single-layer HfS₂/In (001)
functional: ML-r²SCAN+rVV10
rigid work of separation: 0.5 J/m²

single-layer PbI₂/Pt (100)
functional: ML-r²SCAN+rVV10
rigid work of separation: 1.5 J/m²

single-layer GeS/Ag (111)
functional: ML-r²SCAN+rVV10
rigid work of separation: 0.8 J/m²

single-layer arsenene/1T-TaSe₂
functional: ML-r²SCAN+rVV10
rigid work of separation: 0.3 J/m²

single-layer BiOBr/Rh (100)
functional: ML-r²SCAN+rVV10
rigid work of separation: 0.8 J/m²

single-layer SnS/Ga (010)
functional: ML-r²SCAN+rVV10
rigid work of separation: 1.0 J/m²

single-layer MoSi₂N₄/Rh (111)
functional: ML-r²SCAN+rVV10
rigid work of separation: 0.5 J/m²

monolayer MoS2 on Ti2CCl2
functional: ML-r²SCAN+rVV10
rigid work of separation: 0.3 J/m²

single-layer WSSe (Se side down)/PtTe₂
functional: ML-r²SCAN+rVV10
rigid work of separation: 0.3 J/m²

monolayer h-BN on Pt3Sn(111)
functional: ML-r²SCAN+rVV10
rigid work of separation: 0.4 J/m²

single-layer GaTe/IrO₂ (110)
functional: ML-r²SCAN+rVV10
rigid work of separation: 0.6 J/m²

single-layer α-In₂Se₃ (tetrahedral In down)/1T-TaS₂
functional: ML-r²SCAN+rVV10
rigid work of separation: 0.2 J/m²